Machine-learning estimates, not calculations

We ran surrogate HSE06 hybrid DFT on Sb on Ge's site next to interstitial Li in diamond-cubic Ge in Fd-3m and found that its pair binding energy (> 0 is attractive) for p-type limit, EF = Ev is -0.3 eV.
When Sb on Si's site next to Se on Si's site in diamond cubic Si in Fd-3m is calculated with surrogate HSE06 hybrid DFT, the pair binding energy (> 0 is attractive) for Sb(Si)⁺¹ + Se(Si)⁰ -> (Sb(Si)–Se(Si))⁺¹ is 0.65 eV.
When a Sc(Zn)-P(Te) pair in ZnTe (zinc telluride) in #216 is calculated with estimated HSE06 hybrid DFT, the pair binding energy (> 0 is attractive) for P(Te)⁻¹ + Sc(Zn)⁺¹ -> (P(Te)–Sc(Zn))⁰ is 0.62 eV.
When a N(i)-Cl(i) pair in 4H-CSi is calculated with estimated HSE06 hybrid DFT, the pair binding energy (> 0 is attractive) for neutral defects is 3.32 eV.